Estimates, from a fitted model

# ML-estimated band gap [eV]; ML-estimated energy of formation [eV/atom]; ML-estimated Debye temperature [K]
Li₂HgGeTe₄ 0.70 -0.49 160
K₂.₄Rb₀.₆VTe₄ 1.16 -0.84 123
Cu₂CdGeSSe₃ 1.50 -0.43 242
I41/amd La0.48Yb0.52VO4 3.39 -3.18 394
CeNCl 2.76 -2.25 312
KH₃Si₂O₆ 7.23 -2.27 432
La2.7Sm0.3AgSnSe7 1.74 -1.57 214
AsPbSe₃ (#14) 1.25 -0.28 165
K₂Ce(VO₄)₂ (#14) 2.09 -2.78 331
Zn2Si0.05Ge0.95S4 3.16 -0.80 320
Rb1.9Cs0.1S 2.81 -1.26 160
Mg₀.₈₉Zn₀.₁₁O 6.70 -2.97 840
Gd₃Si₂ClO₈ 6.26 -3.52 425
Cs₄K₄Sb₂RuCl₁₈ 1.82 -1.69 148
Li₃BO₄ 5.42 -2.25 583
SnAs2S6 2.08 -0.25 209